Estimates for ideal, clean interfaces

At the ML-r2SCAN+rVV10 level, MgCu2-type YPt$_{2}$(110) with a hexagonal Cd(10$\bar{1}$0) overlayer shows a work of separation of 2.57 J m⁻².
At the ML-r2SCAN+rVV10 level, B1 LiF(100) with an orthorhombic Pd$_{3}$Te$_{2}$(010) overlayer (remark: this method failed a lab check: work of separation) shows a work of separation of 0.36 J m⁻².
At the ML-r2SCAN+rVV10 level, I41/amd Sn(100) on R-3c NaNO3(11-20) (remark: this method failed a lab check: work of separation) shows a work of separation of 0.3 J m⁻².
At the ML-r2SCAN+rVV10 level, B1 CdO(100) with an orthorhombic ZrSi(111) overlayer (remark: this method failed a lab check: work of separation) shows a work of separation of 1.84 J m⁻².
According to ML-r2SCAN+rVV10, TaN(11$\bar{2}$0) (P$\bar{6}$2m) with a monoclinic CoGe(001) overlayer has a work of separation of 2.52 J m⁻².
According to ML-r2SCAN+rVV10, Fm-3m Al(111) on C2/c LaNbO4(110) (remark: this method failed a lab check: work of separation) has a work of separation of 0.83 J m⁻².
At the ML-r2SCAN+rVV10 level, CsCl-type ErMg(100) with a body-centered cubic K(100) overlayer shows a work of separation of 0.73 J m⁻².
At the ML-r2SCAN+rVV10 level, orthorhombic SiS$_{2}$(110) with a cubic Co$_{2}$MnGa(110) overlayer (remark: this method failed a lab check: work of separation) shows a work of separation of 0.56 J m⁻².
At the ML-r2SCAN+rVV10 level, the interface between Sb(0001) and rock salt-structured KCl(110) (remark: this method failed a lab check: a work of adhesion's change between two substrates) shows a work of separation of 0.21 J m⁻².
At the ML-r2SCAN+rVV10 level, I4/mcm Hf2Ge(112) on F-43m CuCl(110) (remark: this method failed a lab check: work of separation) shows a work of separation of 2.43 J m⁻².
According to ML-r2SCAN+rVV10, R-3m CaGa2As2(11-20) on I4/mmm Nd2O2Te(103) has a work of separation of 0.82 J m⁻².
At the ML-r2SCAN+rVV10 level, SiO$_{2}$(100) (P4$_{1}$2$_{1}$2) with a tetragonal AlGaAs$_{2}$(100) [zincblende (110)] overlayer shows a work of separation of 1.58 J m⁻².